Values estimated by a neural network for materials that may not exist:

| Formula | Space group | Theory | Result |
|---|---|---|---|
| (111)-oriented cubic Fe1 Ge1 Pt1 surface | F-43m | ML-r2SCAN meta-GGA | surface energy per unit area 1.10 J/m^2 |
| SnIrP | P-62m | ML-r2SCAN meta-GGA | shear modulus 71 GPa |